Estimates, from a fitted model

ML-estimated bulk modulus B [GPa]
SbN2 is 66
V2Al20Nd is 96
ScKCl4 is 17.7
Ti0.9Mn0.1C0.9 is 241
CoH is 196
Pd2Mo3C is 289
Mn2FeK9Te3H9 is 18.6
Cd0.86Be0.14Te is 43.8